Within ML-r²SCAN shifted to the HSE06 gap with spin–orbit coupling, rubidium yttrium scandium sulfide (Rb3YSc2S6) (space group C2/m, no. 12) is found to have an estimated onset above band gap of 0.69 eV. Within ML-r²SCAN+rVV10 shifted to the HSE06 gap, rubidium gallium telluride (Rb2GaTe3) (space group Immm, no. 71) is found to have an estimated onset above band gap of 0.33 eV. calcium cobalt niobium oxide (CaCoNbO6) (space group P312, no. 149) was studied in ML-r²SCAN+U shifted to the HSE06 gap, where its estimated onset above band gap equals 0.07 eV. lanthanum fluoride molybdate (LaMoO4F) (space group P21/c, no. 14) was studied in ML-r²SCAN shifted to the HSE06 gap, where its estimated onset above band gap equals 0.10 eV. Within ML-r²SCAN shifted to the HSE06 gap, ScGeSe2S (space group R-3m, no. 166) is found to have an estimated onset above band gap of 0.62 eV. Within ML-r²SCAN+rVV10 shifted to the HSE06 gap, chromium iridium chloride (CrIrCl6) (space group R-3m, no. 166) is found to have an estimated onset above band gap of 0.16 eV. strontium nickel palladium oxide (Sr2NiPdO5) (space group Cmc21, no. 36) was studied in ML-r²SCAN+U shifted to the HSE06 gap, where its estimated onset above band gap equals 0.47 eV. Within ML-r²SCAN shifted to the HSE06 gap, CuGa5In2SeS7 (space group R3, no. 146) is found to have an estimated onset above band gap of 0.10 eV. Within ML-r²SCAN shifted to the HSE06 gap, CrNaO3Cl (space group P21/c, no. 14) is found to have an estimated onset above band gap of 0.04 eV. Within ML-r²SCAN shifted to the HSE06 gap, Cs3BaAs12 (space group P213) is found to have an estimated onset above band gap of 0.08 eV. Within ML-r²SCAN+U shifted to the HSE06 gap, GdVO3 (space group Pnma) is found to have an estimated onset above band gap of 0.13 eV. Within ML-r²SCAN+U shifted to the HSE06 gap, Mo4Cs4Se7SO32 (space group P-3, no. 147) is found to have an estimated onset above band gap of 0.09 eV. Within ML-r²SCAN+rVV10 shifted to the HSE06 gap, potassium thorium gold oxide (KThAu2O6) (space group P21/c, no. 14) is found to have an estimated onset above band gap of 0.16 eV. Within ML-r²SCAN shifted to the HSE06 gap with spin–orbit coupling, TbSi3PoCl9 (space group P1, no. 1) (remark: 4f levels left out) is found to have an estimated onset above band gap of 0.04 eV. zinc dichromate (ZnCr2O7) (space group P21, no. 4) was studied in ML-r²SCAN shifted to the HSE06 gap, where its estimated onset above band gap equals 0.05 eV. iron aluminum vanadium oxide (FeAlV2O8) (space group I4122, no. 98) was studied in ML-r²SCAN shifted to the HSE06 gap, where its estimated onset above band gap equals 0.10 eV. Ba2NiTiO6 (space group R3m) was studied in ML-r²SCAN shifted to the HSE06 gap, where its estimated onset above band gap equals 0.11 eV. rubidium silver fluoride (RbAgF5) (space group Immm, no. 71) was studied in ML-r²SCAN shifted to the HSE06 gap, where its estimated onset above band gap equals 0.10 eV. Al6Ba4PoO12 (space group I-43m, no. 217) was studied in ML-r²SCAN shifted to the HSE06 gap, where its estimated onset above band gap equals 0.06 eV. cesium potassium uranium fluoride (CsK2UF8) (space group I4/mmm, no. 139) was studied in ML-r²SCAN+U shifted to the HSE06 gap, where its estimated onset above band gap equals 2.45 eV. rubidium potassium chloride (Rb2KCl3) (space group Cmcm, no. 63) was studied in ML-r²SCAN+rVV10 shifted to the HSE06 gap, where its estimated onset above band gap equals 0.06 eV. Within ML-r²SCAN+rVV10 shifted to the HSE06 gap, C12H36Cl3MnO6Se6 (space group R-3, no. 148) is found to have an estimated onset above band gap of 0.06 eV. Within ML-r²SCAN shifted to the HSE06 gap, LiLa2NpO8 (space group P2/m) is found to have an estimated onset above band gap of 0.20 eV. Within ML-r²SCAN shifted to the HSE06 gap, lanthanum copper aluminum oxide (LaCu3Al4O12) (space group Im-3, no. 204) is found to have an estimated onset above band gap of 0.07 eV.